Machine-learning estimates, not calculations

formula & symmetry & system & theory & result \\
\hline
wurtzite BeO & - & B_Be-Lu_Be pair & ML-estimated HSE06 & binding energy (positive if they attract) (between neutral defects) 3.68 eV \\
h-BN & P63/mmc & C_B-Ni_i complex & ML-predicted HSE06 & binding energy for C_B(0) + Ni_i(-1) → C_B–Ni_i(-1) 2.14 eV \\
α-quartz SiO2 & P3221 & 1NN complex of K at an interstitial site with O at an interstitial site & ML-predicted HSE06 & binding energy (attraction positive) for K_i(+1) + O_i(+1) → K_i–O_i(+2) -0.76 eV \\
3C-SiC & - & nearest-neighbor pair of carbon on the silicon site and a gold atom occupying a carbon site & surrogate HSE06 & pair binding energy (Au_C(-1) + C_Si(0) → Au_C–C_Si(-1)) 2.04 eV \\